At the ML-r2SCAN+rVV10 level, amorphous Fe55Si45 oxide (remark: a learned potential made the glass) shows a formation energy E_f of -2.6 eV per atom. According to ML-r2SCAN+rVV10, glassy Ge37Ga19Se33Hf11 (remark: a learned potential made the glass) has a formation energy E_f of -0.4 eV per atom.